According to ML-DFT (r2SCAN), BaMgIrZn$_{2}$ (P4/mmm) has an intraband plasma frequency of 4.02 eV.
At the ML-DFT (r2SCAN) level, Ir$_{3}$Sn$_{2}$ (Immm) shows an intraband plasma frequency of 4.86 eV.